# Machine-learning estimates for materials that may not exist (not simulated directly)

At the ML-r2SCAN level, B12 Nb2 V3 (space group No. 43) shows a logarithmic volume derivative of the magnetic moment of 7.62.